Estimates, from a fitted model

Columns: ML-estimated average atomic volume [Å³]; ML-estimated thermal expansion coefficient [10⁻⁶/K]; ML-estimated shear modulus [GPa]
Ag3 Ba3 K6 P5, 31 27.0 13.7
Fe1 Li2 O8 Ru3, 10.3 9.8 55
H5 N8 O5 Zn1, 10.3 27.3 9.3
InH7C3Se2, 13.2 25.2 6.0
Mo2 O12 Si3 Sr3 (Ia-3d), 12.3 7.9 71
Ni3 S2 Si2, 13.8 13.5 53
Al1 Ce3 Y1, 31 10.8 18.4
MgTa2RuO6, 11.4 6.7 83
Na3Sr3Ga0.75Al0.25P4 (P63mc), 25 16.7 24.8
O1 Rb3 Se3 V1, 32 30.3 7.1
O6 Sb1 Sr2 Tm1, 13.8 8.3 78
AgBe2GaTe4, 26 8.4 26.7
Ta2 Zr1, 20 6.0 34.1
Ag2 Te3 Ti1, 26 16.2 15.1
Cl3 Hg1 I3 In4, 33 27.4 8.1
VClF, 16.7 17.0 22.0
La0.99Pr0.01TlSe2, 31 13.9 19.6
O8 Pt1 Te3, 13.8 12.5 37.3
O4 P1 Zn1, 12.5 8.5 30.7
Tb0.4LiAl0.6Si2O6, 11.6 6.8 58
Cd2 O1, 17.2 17.8 21.9
In2 Rb2 Se6 Sn1, 32 19.0 10.5
F5 K2 N1 O2 Ru1, 15.5 30.2 10.1
Ag1 Cl3 N1 (Pm-3m), 22 32.3 4.84